Estimates, from a fitted model

# room-temperature ML-estimated total thermal conductivity for I4̄2m Li₂AgPSe₄
value = '0.0102 W/(cm K)'